# Properties predicted by machine learning for real and hypothetical materials

ML-r²SCAN+U run on Ga₂O₃F₃ in P1 finished: elastic modulus c12 = 55 GPa
ML-DFT (r2SCAN) run on LaY₂Ru₂ in P4/mbm finished: elastic modulus c12 = 71 GPa
ML-DFT (r2SCAN) run on Ag₄AuAl in Amm2 finished: elastic modulus c12 = 99 GPa
ML-r²SCAN+U run on Sr2CrTaO6 in I4/m finished: elastic modulus c12 = 106 GPa
ML-r²SCAN+rVV10 run on Tl₄GeSe₄ in C2/c finished: elastic modulus c12 = 16 GPa
ML-DFT (r2SCAN) run on SrCoRhSn₂ in I4̄m2 finished: elastic modulus c12 = 39 GPa
ML-DFT (r2SCAN) run on Hf₂GaPt₃ in P4̄m2 finished: elastic modulus c12 = 176 GPa
ML-DFT (r2SCAN) run on Zr₄Zn₂InNi₄Sn in P3̄m1 finished: elastic modulus c12 = 104 GPa
ML-r²SCAN+rVV10 run on S₁₀H₁₄Br₂FGe in P1̄ finished: elastic modulus c12 = 6 GPa
ML-DFT (r2SCAN) run on Ca₂LaCu₂Mg₇ in R3̄m finished: elastic modulus c12 = 27 GPa
ML-DFT (r2SCAN) run on Sc₄Rh₃Sn in P4/mmm finished: elastic modulus c12 = 90 GPa
ML-r²SCAN+U run on Cu₃ReMo₂O₁₁ in I4̄2d finished: elastic modulus c12 = 60 GPa
ML-r²SCAN+U run on Ti₂Fe₃NiAgF₂₀ in Amm2 finished: elastic modulus c12 = 42 GPa
ML-DFT (r2SCAN) run on TaAl₄CoO₁₀ in P4̄2m finished: elastic modulus c12 = 155 GPa
ML-DFT (r2SCAN) run on Sr₃Bi₃Te₁₀MoW in P1̄ finished: elastic modulus c12 = 21 GPa
ML-DFT (r2SCAN) run on ZnCd7Se2S6 in Pmn21 finished: elastic modulus c12 = 50 GPa
ML-DFT (r2SCAN) run on Pd₃Ag₂ in R3̄m finished: elastic modulus c12 = 117 GPa
ML-DFT (r2SCAN) run on CaAl₄O₇ in C2/c finished: elastic modulus c12 = 85 GPa
ML-DFT (r2SCAN) run on MgPd2Sb in Fm-3m finished: elastic modulus c12 = 112 GPa
ML-DFT (r2SCAN) run on CuZn₆Ga in P4/mmm finished: elastic modulus c12 = 80 GPa
ML-DFT (r2SCAN) run on La4SnIn3 in R-3m finished: elastic modulus c12 = 39 GPa
ML-r²SCAN+rVV10 run on LaGaSn₂GeO₉ in P2₁2₁2 finished: elastic modulus c12 = 139 GPa
ML-DFT (r2SCAN) run on TiV₂ in I4/mmm finished: elastic modulus c12 = 68 GPa
ML-r²SCAN+rVV10 run on Si₅H₄CsO₄ in P4₁2₁2 finished: elastic modulus c12 = 18 GPa